Approximate values from a learned model for known or invented materials.

Formula  Space group  Functional  Remark  ω_max(Γ) [cm-1]
MoOH3  P212121  ML-r2SCAN+U  without LO-TO splitting  2594
AgAuS  P21/m  ML-r2SCAN+rVV10  without LO-TO splitting  344
CsLaP4O12  P21  ML-DFT (r2SCAN)  without LO-TO splitting  1307
AgIn3Sb2Te2  P-4m2  ML-HSEsol  without LO-TO splitting  183
AuVCl6  P-1  ML-r2SCAN+U  without LO-TO splitting  393
Th2ZrO6  C2/c  ML-DFT (r2SCAN)  without LO-TO splitting  691
Ag2GaBSe4  I-4  ML-DFT (r2SCAN)  without LO-TO splitting  524
thortveitite-type Cd2V2O7  -  ML-hybrid DFT (HSE06)  without LO-TO splitting  971
Ga11Re4SiO19  Fmmm  ML-DFT (r2SCAN)  without LO-TO splitting  874
ZnHfP2O8  C2/c  ML-hybrid DFT (HSE06)  without LO-TO splitting  1212
InGa3SnTe4  P-421c  ML-HSEsol  without LO-TO splitting  235
Ca2Cu2O3  P63/m  ML-r2SCANh  without LO-TO splitting  682
EuFeO3  Pnma  ML-r2SCAN+U  without LO-TO splitting  639
AgGaS2  P21  ML-DFT (r2SCAN)  without LO-TO splitting  381
Ba2La2Fe2O  P21  ML-r2SCAN+rVV10  without LO-TO splitting  398
Cs3Ac(AsO4)2  P-3m1  ML-DFT (r2SCAN)  without LO-TO splitting  891
SrGd2O4  C2  ML-r2SCAN+rVV10  without LO-TO splitting  562
SrLaCuSbO6  Pc  ML-DFT (r2SCAN)  without LO-TO splitting  691
hexagonal perovskite Ba5Nb4O15  -  ML-DFT (r2SCAN)  without LO-TO splitting  844
AgCuCr2Te2Se2  C2  ML-r2SCAN+rVV10  without LO-TO splitting  265
Be7Si2O11  P21  ML-DFT (r2SCAN)  without LO-TO splitting  1077
Rb2SiS4  C2/m  ML-r2SCAN+rVV10  without LO-TO splitting  634
LaTaO4  I41/a  ML-DFT (r2SCAN)  without LO-TO splitting  824
Rb2HgS2  I4/mmm  ML-DFT (r2SCAN)  without LO-TO splitting  386
V2Te6As6Se3S3  R3  ML-r2SCAN+rVV10  without LO-TO splitting  334
SrCdTi2O6  P-1  ML-DFT (r2SCAN)  without LO-TO splitting  798
CrAs2S8  C2/c  ML-DFT (r2SCAN)  without LO-TO splitting  501
Ba3B2S6  C2/c  ML-r2SCAN+rVV10  without LO-TO splitting  859
Fe2MoO6  P-42m  ML-DFT (r2SCAN)  without LO-TO splitting  890
Al4CdNi7P4O24  C2/c  ML-r2SCAN+U  without LO-TO splitting  1099
Eu2(C2O4)(HAsO3)2·4H2O  P-1  ML-DFT (r2SCAN)  without LO-TO splitting  3680
ReOsGaAl2Au  C2  ML-HSEsol  without LO-TO splitting  389